Machine-learning estimates, not calculations

{"compound": "alpha-Al2O3", "system": "complex of Cd incorporated on the Al sublattice and a vacancy on the O sublattice", "method": "ML-predicted HSE06", "binding energy (positive if bound) for Cd_Al⁻ + V_O⁺ ⇌ (Cd_Al-V_O)⁰ [eV]": 1.54}
{"compound": "monoclinic ZrO2", "space_group": "P21/c", "system": "complex of Mo incorporated on the Zr sublattice and a Co interstitial defect", "method": "ML-HSE06", "remark": "shallow levels aren't counted", "charge-state transition level (+/0) referenced to the VBM [eV]": 3.87}
{"compound": "monoclinic HfO2", "system": "Al interstitial migration, q=-1", "method": "ML-r2SCAN", "migration barrier [eV]": 2.14}
{"compound": "hafnium zirconium oxide HfZrO4", "space_group": "Pc", "system": "complex of Sr incorporated on the Hf sublattice and Te incorporated on the O sublattice, long-range-ordered alloy", "method": "ML-HSE06", "binding energy (positive if bound) for neutral defects [eV]": 3.03}
{"compound": "HfSiO4", "space_group": "I41/amd", "system": "Ni on Si's site next to a vacancy of Si", "method": "ML-HSE06", "remark": "shallow levels aren't counted", "charge-state transition level (2-/3-) referenced to the VBM [eV]": 3.39}
{"compound": "BN", "space_group": "F-43m", "system": "complex of Fe incorporated on the B sublattice and a Cr interstitial defect", "method": "ML-predicted HSE06", "binding energy (positive if bound) for neutral defects [eV]": 2.84}
{"compound": "C", "space_group": "Fd-3m", "system": "Bi on C's site next to P on C's site", "method": "ML-estimated HSE06", "binding energy (positive if bound) for Bi_C⁻ + P_C⁰ ⇌ (Bi_C-P_C)⁻ [eV]": 0.68}
{"compound": "wurtzite GaN", "space_group": "P63mc", "system": "Mn on Ga's site next to interstitial vanadium (V, which isn't a vacancy)", "method": "surrogate HSE06", "binding energy (positive if bound) for Mn_Ga⁰ + vanadium_i³⁺ ⇌ (Mn_Ga-vanadium_i)³⁺ [eV]": 0.64}